Surrogate-model predictions

HfO2 (P21/c), Se hopping via vacancies, monoclinic, on O's site, paired with a vacancy of O, charge -2 by ML-predicted r2SCAN → migration barrier 3.5 eV
HfSiO4, As(i) [+1], zircon-type by surrogate r2SCAN → energy barrier for diffusion (excluding formation) 0.5 eV
θ-Al2O3, +3 state of the interstitial Mn atom by ML-r2SCAN → kinetic barrier to long-range diffusion 1 eV
ZrSiO4 (I41/amd), interstitial Ba atoms with charge +2, zircon-type by ML-r2SCAN → migration barrier 0.47 eV